an ML model of a dielectric-dependent hybrid with spin–orbit coupling gives PbSnO$_3$/KNbO$_3$, strained to BaZr$_{0.75}$Sn$_{0.25}$O$_3$ (001) (remark: this method failed a lab check) a hole barrier from the first layer into the second of 0.12 eV.